Estimates for ideal, clean interfaces

crystal, method, remark, result
tetragonal FePt(001)/cubic LaMg2(100), ML-predicted r2SCAN+rVV10, -, separation work 3.5 J/m²
hexagonal Ta4AlC3(0001)/orthorhombic MgB7(001), ML-predicted r2SCAN+rVV10, this method failed a lab check: work of separation, separation work 3.9 J/m²
cubic FeCo(110)/rhombohedral KErS2(0001), ML-predicted r2SCAN+rVV10, this method failed a lab check: work of separation, separation work 0.4 J/m²
film of Pt3Sn(111) on WO3(−101), ML-predicted r2SCAN+rVV10, this method failed a lab check: a work of adhesion's change between two substrates, ideal work of separation (W_sep) 0.6 J/m²